Calculated results with some random noise added

compound; space group; system; method; E_b for In_{Hf}⁻ + Sn_{Hf}⁰ ⇌ (In_{Hf}–Sn_{Hf})⁻ (> 0 is attractive) [eV]
monoclinic HfO2; P21/c; In on Hf's site next to Sn on Hf's site; approximate HSE06; -0.41